Task: estimate the ML-r2SCAN+rVV10 result for amorphous Hf<sub>0.45</sub>Al<sub>0.28</sub>Si<sub>0.27</sub>O<sub>1.86</sub> (remark: a learned potential made the glass).
Answer: formation energy -3.36 eV/atom

Task: estimate the ML-r²SCAN result for C<sub>12</sub>H<sub>9</sub>ClFNO<sub>3</sub> in P-1.
Answer: electronic permittivity by r2SCAN 2.93

Q: What does ML-PBEsol give for the (110) surface plane of LaCuTe<sub>2</sub> in I-42d?
A: The surface energy is 0.45 J/m2.

Q: What does ML-HSE06 + spin-orbit coupling give for the interface of GaSb with In<sub>0.75</sub>Al<sub>0.25</sub>As<sub>0.5</sub>Sb<sub>0.5</sub> on a (001) InAs substrate (remark: this method failed a lab check)?
A: The hole barrier from the first layer into the second is 0.29 eV.

Task: estimate the ML-r2SCAN+rVV10 with HSE06 band edges result for a LiPb(11-20) contact on CoCr<sub>2</sub>O<sub>4</sub>(111) (remark: this method failed a lab check).
Answer: electron barrier 1.71 eV

Task: estimate the ML-r2SCAN+rVV10 result for amorphous Ti59La41 oxynitride with 32% N (remark: a learned potential made the glass).
Answer: density 5.17 g/cm³

Task: estimate the ML-r²SCAN result for the (100) surface of Pd5Te8 in F-43m.
Answer: work function 4.88 eV

Task: estimate the ML-r2SCAN+D3 result for amorphous Ga37Ge12Sb43Te8 (remark: a learned potential made the glass).
Answer: formation energy -0.14 eV/atom

Q: What does ML-r2SCAN+rVV10 give for a NiAl(110) coating on Ti<sub>2</sub>N(111) (remark: this method failed a lab check)?
A: The work of separation is 2.71 J/m².

Q: What does ML-r²SCAN give for Ba<sub>4</sub>TlIr<sub>3</sub>O<sub>4</sub> in P-1?
A: The predicted band gap is 0.00 eV.

Q: What does ML-r2SCAN with HSE06 band edges give for Mg on Sr's site in SrMgO2 in Cmcm (in the growth that favours it most) (remark: further charges may be stable)?
A: The formation energy with Fermi level in mid gap is 1.57 eV.

Q: What does ML-HSE06 give for LiAg<sub>2</sub>AsS<sub>4</sub> in Pmn2<sub>1</sub>?
A: The predicted band gap is 2.04 eV.

Q: What does ML-r²SCAN give for CaAc2PtSe6 in P21/c?
A: The formation energy is -1.74 eV/atom.

Q: What does ML-r²SCAN give for La<sub>2</sub>Sc<sub>6</sub>Ti<sub>3</sub>Al<sub>9</sub>Fe<sub>4</sub> in I4mm?
A: The shear modulus is 49.0 GPa.

Q: What does ML-HSE06 give for LiCuRhF<sub>6</sub> in Pnma?
A: The electronic permittivity is 2.70.

Task: estimate the ML-r²SCAN result for the (001) surface plane of LiCuF<sub>3</sub> in P2<sub>1</sub>/c (from the bulk band edges).
Answer: ionization energy 6.47 eV